| Formula | Symmetry | System | Theory | Remark | Result |
|---|---|---|---|---|---|
| ScNb4Se8 | P63/mmc | - | ML-r2SCAN | - | hyperbolic spectral bandwidth Δ(ħω) 0.008 eV |
| orthorhombic Pd2Ga4In5TiCa2 | Cmce | - | ML-r2SCAN | - | daylight transmission at 10 nm thickness 18.0 % |
| tetragonal AgCuSr | I4mm | - | ML-r2SCAN | - | mean imaginary part of the interband dielectric function from 800 to 2500 nm 22.5 |
| monoclinic Al2Se3 | Cc | Va_Se center, under the most favorable growth conditions for the defect | ML-r2SCAN with HSE06 band edges | further charges may be stable | ΔEf(q = 0) with the Fermi energy at the VBM 1.36 eV |